## CuPd3S6 (R3, #146)
ML-DFT-r2SCAN results
heat of formation: -0.26 eV per atom

## a-TaBN (atomic ratio Ta:B:N = 5:24:71)
ML-DFT-r2SCAN results
remark: a learned potential made the glass; the modulus is about 15% above a fully relaxed glass's
modulus of elasticity: 99 GPa

## pyrite-type PtAs2 (100)/pyrite-type OsSe2 (100) junction
ML-r²SCAN+rVV10 with HSE06 band edges results
barrier height for holes going from PtAs2 to OsSe2: 0.64 eV

## a-GeTeSe (atomic ratio Ge:Te:Se = 59:29:12)
ML-r²SCAN+rVV10 results
remark: a learned potential made the glass
modulus of elasticity: 38.0 GPa

## W2Ni5Cu2 (I4/mmm, #139), (109) surface plane
ML-DFT-r2SCAN results
surface energy per unit area: 2.41 J m-2

## TaAs (Fm-3m, #225), As and Ta on each other's sites, charge: 0
ML-DFT-r2SCAN results
total energy change on exchanging the positions of two nearby atoms: 3.81 eV

## Eu2OsH6 (Fm-3m, #225), (111) surface plane, from the bulk band edges
ML-DFT-r2SCAN results
E_vac − E_VBM: 2.36 eV

## BaPtInSn2 (P213, #198)
ML-DFT-r2SCAN results
free-carrier plasma frequency: 3.32 eV

## BiAl0.75Sc0.25O3/Sr0.5Ca0.5Sn0.25Ti0.75O3 heterojunction, pseudomorphic on KTaO3(001)
an ML model of a dielectric-dependent hybrid+SOC results
remark: this method failed a lab check
barrier height for holes going from BiAl0.75Sc0.25O3 to Sr0.5Ca0.5Sn0.25Ti0.75O3: 0.75 eV

## Hf2Os3Al (Pm, #6)
ML-DFT-r2SCAN results
bulk modulus: 234 GPa

## CsSiTe2 (I-42m, #121)
ML-DFT-HSE06 results
clamped-ion dielectric permittivity ε(∞): 4.90

## arsenene monolayer/Au (110) interface
ML-r²SCAN+rVV10 results
unrelaxed interfacial cleavage energy: 1.00 J m-2